Estimated by a model fitted to DFT

formula & theory & remark & work of separation [J/m²] \\
\hline
cubic Fe(110)/orthorhombic BiInO$_3$(010) & ML-predicted r2SCAN+rVV10 & this method failed a lab check: work of separation & 2.61 \\
Fm-3m VH2(111) on Fm-3m Rb2Se(111) & ML-predicted r2SCAN+rVV10 & this method failed a lab check: work of separation & 0.3 \\
orthorhombic SrSi$_6$N$_8$(100)/CaFe2O4-type SrIn$_2$O$_4$(001) & ML-predicted r2SCAN+rVV10 & - & 2.02 \\
rhombohedral B$_{13}$C$_2$(01$\bar{1}$5)/rhombohedral PdCoO$_2$(01$\bar{1}$2) & ML-predicted r2SCAN+rVV10 & - & 3.1 \\
P4/mmm Ba2Nb5O9(001) on I4/mmm TiAl3(001) & ML-predicted r2SCAN+rVV10 & - & 2.06 \\
I4/mcm Zr2Ni(211) on Pm-3m TiRe(110) & ML-predicted r2SCAN+rVV10 & - & 4.69 \\
cubic LaSn$_3$(100)/cubic ScSb(100) & ML-predicted r2SCAN+rVV10 & - & 1.1 \\
orthorhombic Ru$_5$Si$_3$(010)/orthorhombic Cs$_2$S$_3$(110) & ML-predicted r2SCAN+rVV10 & this method failed a lab check: work of separation & 0.88 \\
Pm-3m FeNi3(100) on I4mm BaSrTi2O6(110) [perovskite (100)] & ML-predicted r2SCAN+rVV10 & this method failed a lab check: work of separation & 2.36 \\
tetragonal NbPd$_3$(112)/tetragonal W$_5$Si$_3$(110) & ML-predicted r2SCAN+rVV10 & - & 4.24 \\
Cmc21 Si2N2O(100) on C2/c Ta2O5(100) & ML-predicted r2SCAN+rVV10 & - & 3.02 \\
R-3m RbTbSe2(0001) on C2/c Y2GeO5(110) & ML-predicted r2SCAN+rVV10 & - & 0.39 \\
CuPd(110) in contact with LaAlO$_3$(10$\bar{1}$0) & ML-predicted r2SCAN+rVV10 & this method failed a lab check: a work of adhesion's change between two substrates & 1.15 \\
NaCl-type TbTe(100)/cubic TmAu(100) & ML-predicted r2SCAN+rVV10 & - & 1.53 \\
F-43m TiPtSn(110) on Pbcn Rh2S3(010) & ML-predicted r2SCAN+rVV10 & - & 2.85 \\
NaCl-type HoAs(100)/tetragonal NbPd$_3$(001) & ML-predicted r2SCAN+rVV10 & - & 2.96 \\
P63/mmc CuAlO2(10-10) on P4/nmm LaCuOS(001) & ML-predicted r2SCAN+rVV10 & - & 0.74 \\
hexagonal NiSb(0001)/α-W(111) & ML-predicted r2SCAN+rVV10 & - & 4.26 \\
cubic YMg(110)/chalcopyrite ZnSnSb$_2$(110) & ML-predicted r2SCAN+rVV10 & this method failed a lab check: work of separation & 1.91 \\
Fm-3m La(100) on Pnma GdGaO3(001) & ML-predicted r2SCAN+rVV10 & this method failed a lab check: work of separation & 2.42 \\
W(110) in contact with polar orthorhombic hafnia-type HfO$_2$(100) & ML-predicted r2SCAN+rVV10 & this method failed a lab check: a work of adhesion's change between two substrates & 2.15 \\
P6/mmm HfB2(10-11) on Pnma P2O5(100) & ML-predicted r2SCAN+rVV10 & this method failed a lab check: work of separation & 0.66 \\
tetragonal TiAl(001)/rhombohedral RbTbS$_2$(10$\bar{1}$4) & ML-predicted r2SCAN+rVV10 & this method failed a lab check: work of separation & 1.8 \\
hexagonal Hf$_3$Al$_3$C$_5$(0001)/cubic GeTe(110) & ML-predicted r2SCAN+rVV10 & this method failed a lab check: work of separation & 1.9 \\
tetragonal ZrSiS(001)/cubic SrMg(110) & ML-predicted r2SCAN+rVV10 & - & 1.22 \\
orthorhombic YGe$_3$(010)/cubic YMg(110) & ML-predicted r2SCAN+rVV10 & - & 2.73 \\
CsCl-type YbIn(111)/cubic Ca(111) & ML-predicted r2SCAN+rVV10 & - & 1.66 \\
P63/mmc Cd(10-10) on Fd-3m YNi2(110) & ML-predicted r2SCAN+rVV10 & - & 2.53 \\
P6/mmm ZrB2(10-11) on Pnma FeB(001) & ML-predicted r2SCAN+rVV10 & - & 3.65 \\
orthorhombic LaOS(201)/tetragonal Ba$_2$ZnN$_2$(001) & ML-predicted r2SCAN+rVV10 & - & 1.14 \\
Ir(111) in contact with VB(101) & ML-predicted r2SCAN+rVV10 & this method has passed no lab check, and failed one on pairs that react & 4.65 \\
tetragonal TaTe$_4$(110)/fcc Rh(111) & ML-predicted r2SCAN+rVV10 & - & 1.62 \\